compound; symmetry; theory; result
lanthanum yttrium gallium silicide La2YGa3Si6; P4/mmm; ML-r2SCAN meta-GGA; plasma energy 4.72 eV
thallium calcium manganese chloride Tl2CaMnCl6; R-3; ML-r2SCAN+U+rVV10; electron effective mass 0.93 mₑ